Estimates for ideal, clean interfaces

{"formula": "Ta(100)/Co2MnGa(100) interface", "xc": "estimated r2SCAN+rVV10", "work of separation [J/m²]": 5.09}
{"formula": "Pd3Te2(010)/NbAu2(10-10) interface", "xc": "estimated r2SCAN+rVV10", "work of separation [J/m²]": 3.41}
{"formula": "Ti3O(10-10)/MgCN2(01-12) interface", "xc": "estimated r2SCAN+rVV10", "remark": "this method failed a lab check: work of separation", "work of separation [J/m²]": 1.2}
{"formula": "FeAl6(100)/NaI(110) interface", "xc": "estimated r2SCAN+rVV10", "remark": "this method failed a lab check: work of separation", "work of separation [J/m²]": 0.47}
{"formula": "Pnma CaSnO3(001) on F-43m AlP(110)", "xc": "estimated r2SCAN+rVV10", "work of separation [J/m²]": 1.92}
{"formula": "Si-ended RuSi(111) with an Y(0001) overlayer", "xc": "estimated r2SCAN+rVV10", "remark": "this method has passed no lab check, and failed one on pairs that react", "work of separation [J/m²]": 3.55}
{"formula": "MgAl2O4(110)/LaLuO3(100) interface", "xc": "estimated r2SCAN+rVV10", "work of separation [J/m²]": 2.72}
{"formula": "CoGa(110)/Ra(110) interface", "xc": "estimated r2SCAN+rVV10", "work of separation [J/m²]": 1.65}
{"formula": "CoSi(100)/SrCuAs(10-12) interface", "xc": "estimated r2SCAN+rVV10", "remark": "this method failed a lab check: work of separation", "work of separation [J/m²]": 1.78}
{"formula": "GaSb(111)A/RbSmSe2(0001) interface", "xc": "estimated r2SCAN+rVV10", "work of separation [J/m²]": 0.3}
{"formula": "SiTe2(01-11)/Rh(100) interface", "xc": "estimated r2SCAN+rVV10", "work of separation [J/m²]": 3.26}
{"formula": "Cmcm TiSi2(021) on P63/mmc NiAs(10-11)", "xc": "estimated r2SCAN+rVV10", "work of separation [J/m²]": 2.52}
{"formula": "NaInS2(10-11)/CaF2(111) interface", "xc": "estimated r2SCAN+rVV10", "work of separation [J/m²]": 0.38}
{"formula": "YNi2(100)/fcc Co(110) interface", "xc": "estimated r2SCAN+rVV10", "work of separation [J/m²]": 3.63}
{"formula": "P63/mmc NiAs(10-11) on Pm-3m LaPb3(111)", "xc": "estimated r2SCAN+rVV10", "work of separation [J/m²]": 1.82}
{"formula": "Os(10-11)/AlPO4(0001) interface", "xc": "estimated r2SCAN+rVV10", "remark": "this method failed a lab check: work of separation", "work of separation [J/m²]": 1.74}